# ML estimates for known or invented materials (not simulated directly)

Li2Mg3PuO6 in C2/m
functional: ML-r2SCAN meta-GGA
longitudinal speed of sound: 5.99 km/s